Surrogate-model predictions

the tetragonal CuInS$_{2}$(110)/rhombohedral RbLaO$_{2}$(10$\bar{1}$4) interface was studied in ML-r2SCAN+rVV10, where its ideal work of separation equals 0.75 J/m².
the cubic LaRh$_{2}$(110)/AlB2-type ThNi$_{2}$(10$\bar{1}$0) interface was studied in ML-r2SCAN+rVV10, where its ideal work of separation equals 3.96 J/m².
the rhombohedral Fe$_{2}$O$_{3}$(01$\bar{1}$2)/tetragonal SrCu$_{2}$O$_{2}$(100) interface was studied in ML-r2SCAN+rVV10, where its ideal work of separation equals 1.67 J/m².
Within ML-r2SCAN+rVV10, the trigonal PtS$_{2}$(0001)/cubic FeSi(100) interface is found to have an ideal work of separation of 1.58 J/m².
Within ML-r2SCAN+rVV10, the tetragonal SnO$_{2}$(110)/tetragonal Ga$_{2}$AsP(100) [zincblende (110)] interface is found to have an ideal work of separation of 1.44 J/m².
F-43m GaSb(111)B on P-3m1 Ge2Sb2Te5(0001) was studied in ML-r2SCAN+rVV10, where its ideal work of separation equals 0.47 J/m².
the bcc Cr(110)/hexagonal SrCuAs(10$\bar{1}$0) interface was studied in ML-r2SCAN+rVV10 (remark: this method failed a lab check: work of separation), where its ideal work of separation equals 1.69 J/m².
Within ML-r2SCAN+rVV10, the tetragonal FePd(001)/cubic RuSi(100) interface (remark: this method failed a lab check: work of separation) is found to have an ideal work of separation of 4.7 J/m².
the rhombohedral Ag$_{3}$AsSe$_{3}$(11$\bar{2}$0)/hexagonal WSe$_{2}$(0001) interface was studied in ML-r2SCAN+rVV10, where its ideal work of separation equals 0.3 J/m².
Within ML-r2SCAN+rVV10, Pnma Ir2Si(100) on Pbcn W2C(010) is found to have an ideal work of separation of 5.56 J/m².
the hexagonal MoN(10$\bar{1}$0)/cubic TaIr$_{3}$(100) interface was studied in ML-r2SCAN+rVV10, where its ideal work of separation equals 5.45 J/m².
Within ML-r2SCAN+rVV10, Pnma Pd3B(001) on Cmc21 Si2N2O(110) (remark: this method failed a lab check: work of separation) is found to have an ideal work of separation of 1.91 J/m².
Within ML-r2SCAN+rVV10, the trigonal SrZn$_{2}$As$_{2}$(10$\bar{1}$1)/cubic AlAs(110) interface is found to have an ideal work of separation of 0.52 J/m².
Within ML-r2SCAN+rVV10, the hexagonal Ru(0001)/hexagonal MoSe$_{2}$(0001) interface (remark: this method failed a lab check: work of separation) is found to have an ideal work of separation of 1.49 J/m².
Within ML-r2SCAN+rVV10, the tetragonal TaMoN(001)/α-W(110) interface is found to have an ideal work of separation of 2.92 J/m².
the cubic Rb$_{2}$S(111)/hexagonal GaS(0001) interface was studied in ML-r2SCAN+rVV10, where its ideal work of separation equals 0.21 J/m².
Within ML-r2SCAN+rVV10, the tetragonal Ba$_{2}$ZrO$_{4}$(001)/rhombohedral B$_{6}$P(0001) interface is found to have an ideal work of separation of 1.22 J/m².
Within ML-r2SCAN+rVV10, Pm-3m Ti3InN(111) on Pbam Ru5Si3(010) is found to have an ideal work of separation of 4.6 J/m².
Within ML-r2SCAN+rVV10, Zn(0001) on RuO2(100) (rutile structure) (remark: this method has passed no lab check, and failed one on pairs that react) is found to have an ideal work of separation of 1.63 J/m².
ZrO$_{2}$(110) (polar orthorhombic hafnia type) covered by Cu(111) was studied in ML-r2SCAN+rVV10 (remark: this method failed a lab check: a work of adhesion's change between two substrates), where its ideal work of separation equals 1.29 J/m².
the rhombohedral Pd$_{20}$Te$_{7}$(01$\bar{1}$2)/cubic Fe(110) interface was studied in ML-r2SCAN+rVV10, where its ideal work of separation equals 3.04 J/m².
Pm-3m CoAl(110) on R-3c Ni3C(01-12) was studied in ML-r2SCAN+rVV10, where its ideal work of separation equals 4.27 J/m².
Within ML-r2SCAN+rVV10, the orthorhombic ZrGe$_{2}$(010)/cubic YbHg(111) interface is found to have an ideal work of separation of 2.02 J/m².
the orthorhombic Ag$_{3}$Sn(001)/rhombohedral CuGaO$_{2}$(01$\bar{1}$2) interface was studied in ML-r2SCAN+rVV10 (remark: this method failed a lab check: work of separation), where its ideal work of separation equals 0.81 J/m².
Within ML-r2SCAN+rVV10, the orthorhombic Sr$_{3}$P$_{4}$(100)/cubic CaSe(100) interface is found to have an ideal work of separation of 0.83 J/m².
Within ML-r2SCAN+rVV10, the β-Co(100)/cubic Laves phase YNi$_{2}$(100) interface is found to have an ideal work of separation of 4.06 J/m².
the hexagonal YGa$_{2}$(11$\bar{2}$0)/face-centered cubic Au(100) interface was studied in ML-r2SCAN+rVV10, where its ideal work of separation equals 2.6 J/m².
Within ML-r2SCAN+rVV10, P21/m TiS3(001) on Imma SiB3(010) is found to have an ideal work of separation of 2.54 J/m².
Within ML-r2SCAN+rVV10, P-3m1 TiTe2(0001) on Cmcm Fe3Al2Si4(010) is found to have an ideal work of separation of 0.95 J/m².
the body-centered cubic Mo(100)/orthorhombic Ca$_{2}$Ge(011) interface was studied in ML-r2SCAN+rVV10 (remark: this method failed a lab check: work of separation), where its ideal work of separation equals 2.13 J/m².
the tetragonal InGaAs$_{2}$(001) [zincblende (100)]/body-centered cubic Ag$_{3}$PO$_{4}$(100) interface was studied in ML-r2SCAN+rVV10, where its ideal work of separation equals 1.44 J/m².
Within ML-r2SCAN+rVV10, the cubic CdSe(100)/tetragonal Bi$_{2}$O$_{2}$Se(101) interface is found to have an ideal work of separation of 0.75 J/m².